According to ML-r2SCAN meta-GGA, SrScO₃ (I4mm, tetragonal) has a mean linear thermal expansion at 300 K of 11.3 ppm/K. At the ML-r2SCAN with HSE06 band edges level, aluminum on the germanium site (Al_Ge) in ordered BeGeAs₀.₅P₁.₅ (C2, monoclinic) (in the growth environment that most promotes this defect) (remark: further charges may be stable) shows a formation energy with Fermi level in mid gap of 0.14 eV. According to ML-r2SCAN meta-GGA, a (011̄2)-oriented Ba₃Ga₄Co₂Ge₂Ir₃Ru surface (R3̄m, rhombohedral) has a work function of 3.21 eV. According to ML-r2SCAN+rVV10, CaSn₃Te₄ (R3m, rhombohedral) (remark: without LO-TO splitting) has a highest zone-center phonon frequency of 171 cm⁻¹. At the ML-r2SCAN meta-GGA level, Sc3O4Br (P21/m) (temperature: 300) shows a mean lattice thermal conductivity with one isotope of each element at 300 K by the Boltzmann equation in r2SCAN of 5.6 W/(m K). According to ML-HSE06 hybrid DFT, Ca₂HgN₂ (I4/mmm, tetragonal) has an electronic permittivity of 6.10. At the ML-r2SCAN with HSE06 band edges level, Cu vacancy in Cu2InLaO4 (P-3m1) (remark: further charges may be stable) shows a transition level above valence band (0/-1) of 0.29 eV. According to ML-r2SCAN+U, SrNi3Ti4O12 (Im-3) (at 300 K) has an isotopically pure lattice thermal conductivity of 5.4 W/(m K).